| crystal | space group | system | functional | remark | result |
|---|---|---|---|---|---|
| Na3Sm3Te2O12 | Ia-3d | - | ML-r²SCAN | - | mean κ_lat at 300 K with no phonon–isotope scattering (r2SCAN phonon BTE) 3.2 W/m-K |
| amorphous 60.2SiO2·37.8ZrO2·2B2O3 | - | - | ML-r²SCAN | a learned potential made the glass | static dielectric constant 8 |
| SrPtO3 | Cmcm | - | ML-r²SCAN+rVV10 | - | bulk modulus K 169 GPa |
| Ba4Co2NbMoO12 | Cmmm | - | ML-r²SCAN+U | - | mh* 2.3 m_e |
| Zr3Hf on amorphous ZrO2 with 4.5 O/nm² between them | - | - | ML-r²SCAN | a learned potential made the glass | work of separation W_sep without relaxation 3.8 J/m2 |
| BaTiO3(11-20) (R3m) covered by MgBe2N2(10-11) (P-3m1) | - | - | ML-r²SCAN+rVV10 with HSE06 band edges | - | hole barrier from MgBe2N2 into BaTiO3 2.6 eV |
| PdZnF6 | Fm-3m | (110) face, from the bulk band edges | ML-r²SCAN+U | - | valence band maximum below the vacuum level 10.1 eV |
| Na2Mn13Cu3SnO28 | P-1 | - | ML-r²SCAN+U | - | mh* 4 m_e |
| Li7Mo5O16 | P2_1/c | - | ML-r²SCAN+U+rVV10 | - | shear modulus of elasticity 62 GPa |
| AgCuCdGeSe4 | I-4 | Li on the Cd site, at the allowed chemical potentials that minimize its formation energy | ML-r²SCAN+rVV10 with HSE06 band edges | further charges may be stable | formation energy ΔEf with the Fermi level at the center of the bandgap 0.3 eV |
| In2SnSe4 | Pnma | Sn-on-In antisite, at the allowed chemical potentials that minimize its formation energy | ML-r²SCAN with HSE06 band edges | further charges may be stable | formation energy ΔEf with the Fermi level at the center of the bandgap 0.2 eV |
| Ho2MgSn2 | P4/mbm | (100) surface | ML-RPBE | - | RPBE ΔE_ads(*O) -2.8 eV |
| a-ZrO2 with a LuCd overlayer | - | - | ML-r²SCAN | a learned potential made the glass; this method failed a lab check | effective workfunction Φ_eff 3.6 eV |
| YPt3 | Pmmn | (011) face | ML-r²SCAN | - | surface formation energy 1.6 J/m2 |
| WP2(021) (Cmc2_1) deposited on ZnSnP2(100) (I-42d) | - | - | ML-r²SCAN+rVV10 | this method failed a lab check | ideal work of separation (W_sep) 1.3 J/m2 |
| SbO(AsO4) | P2_12_12_1 | N on the Sb site | ML-HSE06 | further charges may be stable | trap level Et − Ev (0/-1) 2.7 eV |